Machine-learning estimates, not calculations

Q: What does ML-r2SCAN give for the +2 state of Fe on the C site paired with a C vacancy in SiC (3C)?
A: The kinetic barrier to long-range diffusion is 6.15 eV.